Surrogate-model predictions

surrogate r2SCAN+rVV10 gives Ti₅Se₄(110) [I4/m] on TmAu(100) [Pm-3m] a work of separation of 1.87 J/m^2. surrogate r2SCAN+rVV10 predicts that Fm-3m Pt(100) on I4/m Hf5Te4(110) has a work of separation of 3.11 J/m^2.